| formula | symmetry | method | electron effective mass m_e* along the c direction [m₀] |
|---|---|---|---|
| rhombohedral K3Sc3SnSe8 | No. 166 | ML-r²SCAN+rVV10 | 0.9 |
| Mg2V2O7 | Cmc21 | ML-r²SCAN | 9 |
| tetragonal Cu2TeMo2O11 | No. 110 | ML-r²SCAN | 13 |
| SrThP2S8 | P42/mbc | ML-r²SCAN+rVV10 | 2.1 |
| monoclinic MnInF5 | No. 15 | ML-r²SCAN+U | 0.5 |
| C8H2Mg2O6 | R-3 | ML-r²SCAN+rVV10 | 8 |
| orthorhombic Mg14CrMnO16 | No. 47 | ML-r²SCAN+U | 3 |
| orthorhombic Ba2Al2O5 | No. 55 | ML-r²SCAN | 0.5 |
| hexagonal Sr2Mg2As2O | No. 194 | ML-r²SCAN+rVV10 | 1.0 |
| monoclinic LiGeNbO5 | No. 4 | ML-r²SCAN | 1.4 |
| triclinic Cs2KPaBi2S7 | No. 2 | ML-r²SCAN+rVV10 | 13 |
| CaCr3(P2O7)2 | P21/c | ML-r²SCAN+U | 14 |